Machine-learning estimates for known or invented materials.

Within ML-r2SCAN meta-GGA, Au₂Ba₃Cu [Pmm2, orthorhombic] is found to have a rigidity modulus of 12 GPa. SiC (110) (F4̄3m)/orthorhombic SrH₂ (001), lattice match 2 was studied in ML-r2SCAN+rVV10 with HSE06 band edges, where its valence band offset ΔE_v (positive if lower in the substrate) equals 1.5 eV. a stack with a mixed oxide of ytterbium (75%) and protactinium (25%) between amorphous SiO₂ and amorphous HfO₂ was studied in ML-r2SCAN meta-GGA (remark: a learned potential made the glass; this method failed a lab check; the HfO2 is largely crystalline), where its gate threshold voltage shift equals -0.16 V. The Co–Mo antisite pair in Co₇Mo₃Pt₈ [P4/mmm, tetragonal] (charge: 0) was studied in ML-r2SCAN meta-GGA, where its energy required to interchange two atoms on nearby lattice sites equals 0.3 eV. Li₂SbPO₂F₆ [P1, triclinic] was studied in ML-r2SCAN meta-GGA, where its hole eff. mass equals 9 m₀. the BiRe–a-HfO₂ interface, interfacial oxygen 4.5 nm⁻² was studied in ML-r2SCAN meta-GGA (remark: a learned potential made the glass), where its unrelaxed work of adhesion equals 1.6 J m⁻². Within ML-HSE06 hybrid DFT, Zn₂SnSiP₄ [I4̄, tetragonal] is found to have an electronic dielectric constant of 9. a-Co₈₀Zr₁₃B₇ (at.%) was studied in ML-r2SCAN meta-GGA (remark: a learned potential made the glass), where its ρ equals 8.3 g/cm^3. Ni₄Ta₇VO₂₄ [P1, triclinic] was studied in ML-r2SCAN+U, where its m_e* equals 10 m₀. Within ML-HSE06 hybrid DFT, the (100) surface of Li2CoGeS4 [Pc] (from the bulk band edges) is found to have an ionisation energy of 7.0 eV. Within ML-r2SCAN meta-GGA, a neutral O vacancy in CaAcMgNO₆ [P4/nmm, tetragonal] (O-rich limit) is found to have a defect formation enthalpy ΔH_f of 1.8 eV. Ag₁₄V₁₂O₃₇ [Imm2, orthorhombic] was studied in ML-r2SCAN meta-GGA, where its estimated band-gap energy equals 1.5 eV. MgMnVO₄ [P4₁, tetragonal] was studied in ML-HSE06 hybrid DFT, where its estimated band-gap energy equals 2.4 eV. Within ML-r2SCAN meta-GGA, Sr₃Al₂N₄ [Pnma, orthorhombic] is found to have an optical dielectric constant calculated with r2SCAN of 5.2. Within ML-r2SCAN meta-GGA, the V₃Si–a-SiO₂ interface (remark: a learned potential made the glass) is found to have an unrelaxed work of adhesion of 1.4 J m⁻². Within an ML model of a dielectric-dependent hybrid + SOC, LaₓBi₁₋ₓScO₃ (x = 0.5)/CaSnO₃ (substrate: SrZr₀.₅Sn₀.₅O₃(001)) (remark: this method failed a lab check) is found to have a conduction band offset ΔE_c (positive if lower in the first layer) of -0.8 eV.